- triclinic Al2HfO5 [P-1]: ML-r2SCAN+rVV10 ρ_calc 6.54 g/cm3
- NbPd3(001) on top of Mo3Si(110), coincidence cell 2: ML-r2SCAN+rVV10 shortest distance across the interface 2.51 Å
- CuSnSiAu3 [Cm]: ML-r²SCAN vibrational Helmholtz energy A_vib at 600 K -221 meV per atom
- Mg2Zr2Zn3Sn [Cm]: ML-r²SCAN root mean square (RMS) electron velocity on the Fermi surface 4.18 ×10⁵ m/s
- TiTaCo [Fddd]: ML-r²SCAN R(550 nm) 57.8 %
- orthorhombic SbIrS [Cmm2]: ML-r²SCAN abs(dh) 0.32 pC/N
- InFeCr2O6 [R3]: ML-r2SCAN+U shifted to the HSE06 gap refractive index n (λ → ∞) 2.22
- monoclinic Co2Ni5Nb4 [C2/m]: ML-r²SCAN volume-normalized absorption cross section of a small nanosphere in water (400–700 nm) 9.3 μm²/μm³
- orthorhombic ordered Cs0.5Rb1.5PtTe [Cmc21]: ML-r2SCAN shifted to the HSE06 gap + SOC predicted absorption onset relative to the band gap 0.265 eV
- hexagonal TlNiBr3 [P63/mmc]: ML-r2SCAN+U+rVV10 m* of holes parallel to the (001) plane 1.33 m_e
- tetragonal ordered Zn0.75Cd0.25S [I-42m]: ML-r2SCAN + SOC spin-orbit-induced spin splitting in the valence band 0.00 meV
- orthorhombic Mn3S [Cmcm]: ML-r2SCAN+rVV10 elastic modulus 127 GPa
- SrRu [P63/mmc]: ML-r²SCAN R(650 nm) 43.7 %
- BaRh4Ge [C2/m]: ML-r²SCAN interband ε2 at 5 eV 5.91
- CaCd16S13O4 [I4/m]: ML-r2SCAN + SOC spin-orbit-induced spin splitting in the valence band 0.00 meV
- cubic Np3AsS3 [I4132]: ML-r2SCAN+rVV10 predicted minimum direct energy gap 0.26 eV